Estimates, from a fitted model

# ML-estimated energy of formation [eV/atom]; ML-estimated Debye temperature [K]
scandium zirconium fluoride (Sc₁.₉₄Zr₀.₄F₂.₀₆) | -2.8, 460
KAlH₂CO₅ (Imma, #74) | -2.1, 490
intermetallic Ag₃Co₂ | 0.22, 270
intermetallic In₃Hg₂ | -0.07, 100
TePbO₄ | -1.2, 270
intermetallic LaPd₂ (Imma, #74) | -0.8, 210
HfFeMo2Cl2O10 | -2.1, 280
Sn₀.₉₉₇Se₀.₉O₀.₁ (Pnma, #62) | -0.50, 190
intermetallic LaAl₀.₉Ni₄.₁ | -0.46, 370
intermetallic Zr₅Sr₃ | 0.03, 200
K₄Na₅YIn₂Cl₁₈ | -2.0, 200
copper manganese selenide (CuMnSe₂) | -0.49, 200
rubidium phosphide (Rb₃P) | -0.34, 140
intermetallic NbCo₃ | -0.15, 460
Ta3B | -0.42, 370
TeS2 | 0.00, 180
NaPO₂ | -2.2, 390
vanadium iodide (VI₅) | -0.35, 100
intermetallic BiCo | 0.10, 240
YbAg3Br6 | -1.1, 120
Sr(HO)₂ | -2.0, 340
intermetallic RbY₃ (I4/mcm, #140) | 0.04, 160
SrF₂(H₂O)₂ | -2.1, 370
AgF₄Pr | -3.3, 280
I₃Au | -0.06, 100
intermetallic GaMg₃Pt₂ | -0.71, 300
intermetallic Co₂.₈₉Mo₁₀.₁₁ | 0.01, 400
Li₁₆.₃₇As₀.₀₅Si₄ | -0.25, 500
Nd₂Mn₆B₄O₁₅ | -2.7, 470
silver chromium selenide (Ag₂CrSe₄) | -0.27, 150
silver aluminum bromide (AgAlBr₄) | -1.1, 120
KRb₃GeO₄ | -1.9, 230